Surrogate-model predictions

When a substitutional Mo impurity at the Ga site paired with a substitutional Zr impurity at the Ga site in β-gallia (space group C2/m) is calculated with surrogate HSE06 (remark: shallow levels aren't counted), the transition level above valence band (+2/+1) is 2.76 eV.
We ran ML-predicted HSE06 on a substitutional La impurity at the Sc site paired with a substitutional Ti impurity at the Sc site in cubic scandium(III) oxide (remark: shallow levels aren't counted) and found that its transition level above valence band (+2/+1) is 0.26 eV.
When Sn on Hf's site next to interstitial H in monoclinic HfO2 (space group P21/c) is calculated with ML-HSE06 (remark: shallow levels aren't counted), the transition level above valence band (+1/-1) is 3.9 eV.
When a substitutional B impurity at the Mg site paired with Cu in an interstitial position in rock-salt magnesia is calculated with ML-estimated HSE06 (remark: shallow levels aren't counted), the transition level above valence band (-1/-2) is 6.32 eV.
We ran estimated HSE06 on Al on C's site next to vanadium (V, which isn't a vacancy) on Si's site in 4H-SiC (space group P63mc) (remark: shallow levels aren't counted) and found that its transition level above valence band (-1/-2) is 2.97 eV.
When Be on C's site next to interstitial Be in C (space group Fd-3m) is calculated with ML-predicted HSE06 (remark: shallow levels aren't counted), the transition level above valence band (+1/0) is 0.62 eV.
When a substitutional P impurity at the O site paired with Cl in an interstitial position in wurtzite zinc(II) oxide (space group P6₃mc) is calculated with estimated HSE06 (remark: shallow levels aren't counted), the transition level above valence band (+2/+1) is 0.61 eV.
When a substitutional Ge impurity at the Zr site paired with a substitutional Si impurity at the Zr site in monoclinic zirconium oxide (space group P2₁/c) is calculated with surrogate HSE06 (remark: shallow levels aren't counted), the transition level above valence band (+1/0) is 0.81 eV.